Surrogate-model predictions

{"formula": "MgO", "sg": "Fm-3m", "case": "Hf on Mg's site next to Sc on Mg's site", "xc": "ML-predicted hybrid DFT (HSE06)", "binding energy (Fermi energy at mid-gap, positive means attraction) [eV]": -0.85}
{"formula": "β-Ga2O3", "sg": "C2/m", "case": "Fe on Ga's site next to Ni on Ga's site", "xc": "ML-hybrid DFT (HSE06)", "remark": "shallow levels aren't counted", "charge-state transition level (0/-) referenced to the VBM [eV]": 1.65}
{"formula": "bixbyite Y₂O₃", "case": "F(O)–As(O) complex", "xc": "surrogate hybrid DFT (HSE06)", "binding energy (neutral pair from neutral constituents, positive means attraction) [eV]": 2.97}
{"formula": "InGaZnO₄", "sg": "P2/m", "case": "Y(Ga)–P(In) complex, ordered alloy phase", "xc": "estimated hybrid DFT (HSE06)", "binding energy (neutral pair from neutral constituents, positive means attraction) [eV]": 0.43}
{"formula": "monoclinic HfO₂", "case": "Oᵢ–Beᵢ complex", "xc": "estimated hybrid DFT (HSE06)", "remark": "shallow levels aren't counted", "charge-state transition level (2+/0) referenced to the VBM [eV]": 1.74}
{"formula": "hafnon (HfSiO₄)", "case": "Cuᵢ–Ge(Si) complex", "xc": "estimated hybrid DFT (HSE06)", "remark": "shallow levels aren't counted", "charge-state transition level (+/-) referenced to the VBM [eV]": 5.06}
{"formula": "monoclinic ZrO₂", "case": "Mnᵢ–Ti(Zr) complex", "xc": "estimated hybrid DFT (HSE06)", "remark": "shallow levels aren't counted", "charge-state transition level (-/2-) referenced to the VBM [eV]": 4.85}
{"formula": "wurtzite AlN", "sg": "P63mc", "case": "Ca on Al's site next to interstitial Fe", "xc": "surrogate hybrid DFT (HSE06)", "binding energy (Ca(Al)′ + Feᵢ× ⇌ (Ca(Al)–Feᵢ)′, positive means attraction) [eV]": 0.35}
{"formula": "zinc-blende GaP", "case": "diffusion of interstitial Ge, q = 0", "xc": "estimated DFT (r2SCAN)", "migration barrier [eV]": 0.76}
{"formula": "cubic Sc₂O₃", "sg": "Ia-3", "case": "K(Sc)–Fe(Sc) complex", "xc": "ML-predicted hybrid DFT (HSE06)", "binding energy (neutral pair from neutral constituents, positive means attraction) [eV]": 0.98}
{"formula": "hexagonal BN", "case": "Fᵢ–B(N) complex", "xc": "surrogate hybrid DFT (HSE06)", "binding energy (B(N)× + Fᵢ• ⇌ (B(N)–Fᵢ)•, positive means attraction) [eV]": 3.08}
{"formula": "θ-Al2O3", "sg": "C2/m", "case": "Y on Al's site next to interstitial O", "xc": "ML-predicted hybrid DFT (HSE06)", "remark": "shallow levels aren't counted", "charge-state transition level (+/0) referenced to the VBM [eV]": 0.96}
{"formula": "ZrSiO₄", "sg": "I4₁/amd", "case": "Ti(Zr)–Ge(Si) complex", "xc": "estimated hybrid DFT (HSE06)", "remark": "shallow levels aren't counted", "charge-state transition level (0/-) referenced to the VBM [eV]": 3.94}
{"formula": "4H-SiC", "sg": "P63mc", "case": "Mo on Si's site next to interstitial O", "xc": "ML-hybrid DFT (HSE06)", "binding energy (Mo(Si)•• + Oᵢ× ⇌ (Mo(Si)–Oᵢ)••, positive means attraction) [eV]": 0.77}
{"formula": "zinc-blende SiGe", "sg": "F-43m", "case": "Ga on Ge's site next to P on Ge's site, an ordered alloy", "xc": "ML-estimated hybrid DFT (HSE06)", "binding energy (Ga(Ge)′ + P(Ge)• ⇌ (Ga(Ge)–P(Ge))×, positive means attraction) [eV]": 0.35}
{"formula": "zinc-blende GaAs", "sg": "F-43m", "case": "N(As)–Ge(Ga) complex", "xc": "ML-hybrid DFT (HSE06)", "remark": "shallow levels aren't counted", "charge-state transition level (0/-) referenced to the VBM [eV]": 1.13}
{"formula": "HfZrO4", "sg": "Pc", "case": "I migration by the interstitial mechanism, ordered ferroelectric, charge +1", "xc": "surrogate DFT (r2SCAN)", "migration barrier [eV]": 1.14}
{"formula": "diamond-cubic C", "case": "As–vacancy pair moving on the C sublattice, q = -2", "xc": "ML-predicted hybrid DFT (HSE06)", "migration barrier [eV]": 7.81}
{"formula": "GaN", "sg": "P63mc", "case": "Zn migration by the vacancy mechanism, wurtzite, on Ga's site, paired with a vacancy of Ga, charge -3", "xc": "ML-predicted hybrid DFT (HSE06)", "migration barrier [eV]": 2.2}
{"formula": "bixbyite In₂O₃", "case": "Li–vacancy pair moving on the In sublattice, q = -5", "xc": "ML-predicted DFT (r2SCAN)", "migration barrier [eV]": 1.54}
{"formula": "anatase TiO₂", "case": "Hᵢ–Ca(Ti) complex", "xc": "ML-estimated hybrid DFT (HSE06)", "binding energy (Ca(Ti)′′ + Hᵢ• ⇌ (Ca(Ti)–Hᵢ)′, positive means attraction) [eV]": 0.24}
{"formula": "Si2N2O", "sg": "Cmc21", "case": "C migration by the interstitial mechanism, orthorhombic, charge +2", "xc": "surrogate hybrid DFT (HSE06)", "migration barrier [eV]": 1.48}
{"formula": "α-BeO", "case": "V(Be)–Ti(Be) complex", "xc": "surrogate hybrid DFT (HSE06)", "remark": "shallow levels aren't counted", "charge-state transition level (-/2-) referenced to the VBM [eV]": 6.74}
{"formula": "quartz-type GeO₂", "case": "V(O)–C(Ge) complex", "xc": "ML-predicted hybrid DFT (HSE06)", "binding energy (Fermi energy at the conduction band edge, positive means attraction) [eV]": 0.21}